Estimated by a model fitted to DFT

We ran surrogate DFT-r2SCAN on H migration by the interstitial mechanism in InP [F-43m] (zinc-blende, charge -1) and found that its migration barrier is 1.09 eV.

When interstitial B diffusion in α-quartz GeO2 [#152] (+1 charge state) is calculated with ML-estimated DFT-r2SCAN, the migration barrier is 1.69 eV.

When interstitial As diffusion in tetragonal SnO [#129] (+3 charge state) is calculated with surrogate DFT-HSE06, the migration barrier is 1 eV.

When interstitial Zr diffusion in orthorhombic Si2N2O [#36] (neutral) is calculated with ML-estimated DFT-HSE06, the migration barrier is 1.04 eV.

We ran surrogate DFT-r2SCAN on the Si–vacancy pair moving on the As sublattice in zinc-blende AlAs [#216] (neutral) and found that its migration barrier is 2.54 eV.

When the Mn–vacancy pair moving on the Si sublattice in 4H-SiC [#186] (+1 charge state) is calculated with estimated DFT-HSE06, the migration barrier is 5.51 eV.

When Ge migration by the interstitial mechanism in ZnTe [F-43m] (zinc-blende, charge 0) is calculated with ML-estimated DFT-r2SCAN, the migration barrier is 0.58 eV.

When interstitial Pt diffusion in zinc-blende BN [#216] (+2 charge state) is calculated with surrogate DFT-r2SCAN, the migration barrier is 2.15 eV.

We ran estimated DFT-r2SCAN on interstitial W diffusion in zinc-blende GaAs [#216] (+1 charge state) and found that its migration barrier is 1.14 eV.

When interstitial B diffusion in ordered ferroelectric Hf0.5Zr0.5O2 [#7] (+1 charge state) is calculated with surrogate DFT-HSE06, the migration barrier is 1.3 eV.

When interstitial Pd diffusion in garnet Y3Al5O12 [#230] (neutral) is calculated with surrogate DFT-r2SCAN, the migration barrier is 0.54 eV.

We ran surrogate DFT-r2SCAN on the Lu–vacancy pair moving on the Mg sublattice in rock-salt MgO [#225] (-1 charge state) and found that its migration barrier is 3.03 eV.

We ran surrogate DFT-HSE06 on interstitial Ge diffusion in bixbyite Y2O3 [#206] (+2 charge state) and found that its migration barrier is 1.58 eV.

When the Bi–vacancy pair moving on the C sublattice in rock-salt TaC [#225] is calculated with surrogate DFT-r2SCAN, the migration barrier is 4.59 eV.

We ran ML-estimated DFT-HSE06 on the Li–vacancy pair moving on the Ga sublattice in β-Ga2O3 [#12] (-5 charge state) and found that its migration barrier is 1.55 eV.

We ran ML-DFT-r2SCAN on Ga migration by the vacancy mechanism in Ta [Im-3m] (bcc, on Ta's site, paired with a vacancy of Ta) and found that its migration barrier is 0.92 eV.

We ran surrogate DFT-r2SCAN on interstitial Al diffusion in zinc-blende ZnS [#216] (+3 charge state) and found that its migration barrier is 1.55 eV.

We ran estimated DFT-HSE06 on interstitial Ti diffusion in diamond-cubic Si [#227] (-1 charge state) and found that its migration barrier is 1.71 eV.

We ran ML-DFT-r2SCAN on O migration by the vacancy mechanism in CdTe [F-43m] (zinc-blende, on Te's site, paired with a vacancy of Te, charge +2) and found that its migration barrier is 1.24 eV.

We ran ML-DFT-HSE06 on O migration by the vacancy mechanism in Si3N4 [P63/m] (β-phase, on N's site, paired with a vacancy of N, charge +4) and found that its migration barrier is 3.3 eV.

We ran ML-predicted DFT-HSE06 on the C–vacancy pair moving on the Se sublattice in zinc-blende ZnSe [#216] (-2 charge state) and found that its migration barrier is 2.41 eV.

When the Ti–vacancy pair moving on the C sublattice in diamond-cubic C [#227] (+2 charge state) is calculated with ML-estimated DFT-r2SCAN, the migration barrier is 8.27 eV.

We ran ML-estimated DFT-r2SCAN on interstitial Ge diffusion in wurtzite AlN [#186] (+2 charge state) and found that its migration barrier is 1.09 eV.

When interstitial H diffusion in rhombohedral LaAlO3 [#167] (+1 charge state) is calculated with ML-predicted DFT-HSE06, the migration barrier is 0.52 eV.